Estimated by a model fitted to DFT

## tungstenite (WS2) (P63/mmc), complex of C substituting for S and Se on the S site
ML-predicted HSE06 results
remark: shallow levels aren't counted
charge transition level (-1/-2) below the conduction band minimum: 0.11 eV

## monoclinic HfO2 (P21/c), carbon in place of one oxygen atom paired with a cobalt interstitial
ML-predicted HSE06 results
remark: shallow levels aren't counted
transition level below conduction band (+1/0): 2.84 eV

## SiGe, ordered as zinc blende (the real alloy is random), extra H atom between lattice sites next to the Na interstitial
ML-estimated HSE06 results
remark: shallow levels aren't counted
distance of the +2/0 level below the conduction band: 1.07 eV

## 4H-SiC, Pt_C substitution beside B at a Si site
ML-HSE06 results
remark: shallow levels aren't counted
distance of the 0/-1 level below the conduction band: 1.04 eV

## β-Si3N4, nearest-neighbour configuration of the Si monovacancy and one Hf atom in place of a host Si atom
ML-HSE06 results
remark: shallow levels aren't counted
transition level below conduction band (-3/-4): 2.51 eV

## HfZrO4 (Pc), one Te atom in place of a host O atom paired with As on the O sublattice at nearest-neighbour distance, an ordered alloy
estimated HSE06 results
remark: shallow levels aren't counted
+3/+1 level below the conduction band minimum: 3.33 eV

## anatase TiO2, O vacancy next to interstitial Cr
estimated HSE06 results
remark: shallow levels aren't counted
CBM-referenced depth of ε(+3/+2): 0.5 eV

## sapphire (Al2O3), C at an Al site next to a Cl interstitial
surrogate HSE06 results
remark: shallow levels aren't counted
energy of the +1/0 transition below the conduction band bottom: 5.09 eV

## α-quartz SiO2, Nb on the Si sublattice and C substituting for Si on neighbouring sites
surrogate HSE06 results
remark: shallow levels aren't counted
+1/0 level below the conduction band minimum: 3.55 eV

## wurtzite ZnO, Ca_Zn substitution paired with Cu at a Zn site
ML-HSE06 results
remark: shallow levels aren't counted
distance of the +1/0 level below the conduction band: 2.33 eV

## cubic diamond (C), As on C's site next to interstitial O
ML-estimated HSE06 results
remark: shallow levels aren't counted
distance of the +1/-1 level below the conduction band: 2.61 eV

## rhombohedral LaAlO3 (R-3c), Si on the La sublattice and interstitial C on neighbouring sites
ML-HSE06 results
remark: shallow levels aren't counted
CBM-referenced depth of ε(+2/+1): 2.44 eV

## wurtzite AlN (P63mc), complex of Sn at an Al site and Ta at an Al site
estimated HSE06 results
remark: shallow levels aren't counted
distance of the +1/0 level below the conduction band: 1.76 eV

## rutile GeO2 (P42/mnm), Ba substituting for Ge paired with a H_i interstitial
ML-predicted HSE06 results
remark: shallow levels aren't counted
distance of the +1/0 level below the conduction band: 2.69 eV